Machine-learning estimates, not calculations

When the complex formed by Mo at the Al position and Ga at the Al position in wurtzite aluminum nitride is calculated with ML-DFT-HSE06 (remark: shallow levels aren't counted), the E(0/−) - E$_{VBM}$ is 4.65 eV.
We ran surrogate DFT-HSE06 on the complex formed by Cr at an interstitial site and B at the W position in 2H-tungsten diselenide and found that its binding energy (neutral pair from neutral constituents, positive means attraction) is 3.52 eV.